Estimates for ideal, clean interfaces

Q: What does estimated r2SCAN+rVV10 give for tetragonal SrGa4(101) deposited on cubic Pd3Sn(100)?
A: The ideal work of separation is 3.25 J/m².

Q: What does estimated r2SCAN+rVV10 give for Pm-3m TmMg(100) on I4/mmm TiAl3(101)?
A: The ideal work of separation is 2.84 J/m².

Q: What does estimated r2SCAN+rVV10 give for F-43m CdS(100) on Fm-3m SrF2(110)?
A: The ideal work of separation is 0.68 J/m².

Task: estimate the estimated r2SCAN+rVV10 result for hexagonal Hf(0001) deposited on trigonal HfTe2(0001).
Answer: ideal work of separation 1.56 J/m²

Q: What does estimated r2SCAN+rVV10 give for Fd-3m ScNi2(110) on I4/mmm Na2HgO2(110) (remark: this method failed a lab check: work of separation)?
A: The ideal work of separation is 3.42 J/m².

Task: estimate the estimated r2SCAN+rVV10 result for hexagonal NbN(10-10) deposited on orthorhombic Nb2C(201).
Answer: ideal work of separation 3.93 J/m²

Q: What does estimated r2SCAN+rVV10 give for cubic MgAg(110) deposited on hexagonal NbN(10-10)?
A: The ideal work of separation is 1.86 J/m².

Task: estimate the estimated r2SCAN+rVV10 result for Pm-3m LuPd(111) on P63/mmc AuSn(10-11).
Answer: ideal work of separation 2.79 J/m²

Task: estimate the estimated r2SCAN+rVV10 result for cubic RuAl(110) deposited on chalcopyrite AgAlTe2(101) (remark: this method failed a lab check: work of separation).
Answer: ideal work of separation 1.69 J/m²

Q: What does estimated r2SCAN+rVV10 give for Zn(0001) on YPO4(100) (zircon structure) (remark: this method failed a lab check: a work of adhesion's change between two substrates)?
A: The ideal work of separation is 0.47 J/m².

Task: estimate the estimated r2SCAN+rVV10 result for P42/nmc ZrO2(100) on Fm-3m PbSe(110).
Answer: ideal work of separation 0.72 J/m²

Q: What does estimated r2SCAN+rVV10 give for the Ta-terminated TaB2(0001)–Ce(111) interface (remark: this method has passed no lab check, and failed one on pairs that react)?
A: The ideal work of separation is 3.64 J/m².